Estimated by a model fitted to DFT

3C-SiC in F-43m, Ba on Si's site next to a vacancy of C by ML-estimated HSE06 hybrid DFT → pair binding energy (> 0 is attractive) for neutral pair from neutral constituents 6.19 eV
alpha-alumina, (As_{Al} + In_{Al}) complex by ML-predicted HSE06 hybrid DFT (remark: shallow levels aren't counted) → E(-4/-3) - E_VBM 7.91 eV
hafnium oxide in Pca21, (Lu_{Hf} + Sc_{Hf}) complex by ML-estimated HSE06 hybrid DFT → pair binding energy (> 0 is attractive) for Fermi energy at the conduction band edge -0.15 eV